Surrogate-model predictions

{"formula": "delafossite PtCoO2(11-20) covered by orthorhombic Ag3Sn(001)", "xc": "ML-predicted r2SCAN+rVV10", "work of separation [J/m²]": 1.9}
{"formula": "D03 LaMg3(110) covered by cubic TiN(100)", "xc": "ML-predicted r2SCAN+rVV10", "work of separation [J/m²]": 1.6}
{"formula": "Fm-3m Co2FeSi(100) on F-43m SiC(100)", "xc": "ML-predicted r2SCAN+rVV10", "remark": "this method failed a lab check: work of separation", "work of separation [J/m²]": 4.6}
{"formula": "orthorhombic CuSe2(001) covered by cubic Ir(111)", "xc": "ML-predicted r2SCAN+rVV10", "work of separation [J/m²]": 2.5}
{"formula": "B1 LuN(100) covered by monoclinic Ta2O5(110)", "xc": "ML-predicted r2SCAN+rVV10", "work of separation [J/m²]": 1.4}
{"formula": "Na(110) on NiSi(111)", "xc": "ML-predicted r2SCAN+rVV10", "remark": "this method has passed no lab check, and failed one on pairs that react", "work of separation [J/m²]": 1.5}
{"formula": "Pnnm Pd2B(110) on Im-3m Fe(110)", "xc": "ML-predicted r2SCAN+rVV10", "work of separation [J/m²]": 3.4}
{"formula": "I-42d CuGaS2(110) on R3m RbIO3(11-20)", "xc": "ML-predicted r2SCAN+rVV10", "work of separation [J/m²]": 0.5}
{"formula": "P-3m1 SrMg2As2(0001) on P63/mmc Li3As(0001)", "xc": "ML-predicted r2SCAN+rVV10", "work of separation [J/m²]": 1.4}
{"formula": "Cu(111) on SrF2(111)", "xc": "ML-predicted r2SCAN+rVV10", "remark": "this method failed a lab check: a work of adhesion's change between two substrates", "work of separation [J/m²]": 0.4}
{"formula": "rhombohedral NaErS2(0001) covered by hexagonal close-packed Os(10-11)", "xc": "ML-predicted r2SCAN+rVV10", "remark": "this method failed a lab check: work of separation", "work of separation [J/m²]": 0.7}
{"formula": "Fm-3m HfO2(111) on P63mc InN(0001)A", "xc": "ML-predicted r2SCAN+rVV10", "work of separation [J/m²]": 1.7}
{"formula": "Zr(0001) on HfSiO4(100)", "xc": "ML-predicted r2SCAN+rVV10", "remark": "this method failed a lab check: a work of adhesion's change between two substrates", "work of separation [J/m²]": 1.7}
{"formula": "tetragonal Sn(101) covered by β-DyH2(111)", "xc": "ML-predicted r2SCAN+rVV10", "work of separation [J/m²]": 1.3}
{"formula": "ilmenite-type CaSnO3(0001) covered by hexagonal BeO(0001)A", "xc": "ML-predicted r2SCAN+rVV10", "work of separation [J/m²]": 2.7}
{"formula": "orthorhombic ZrSi(001) covered by hexagonal WC(11-20)", "xc": "ML-predicted r2SCAN+rVV10", "work of separation [J/m²]": 4.5}